# A fitted model's guesses for real and hypothetical materials (not calculations)

| Crystal | Symmetry | Method | DOS(E_F) [per eV per atom] |
|---|---|---|---|
| Ni₂₁Sr₇BaGe₃ | I4₁32 | ML-DFT (r2SCAN) | 0.646 |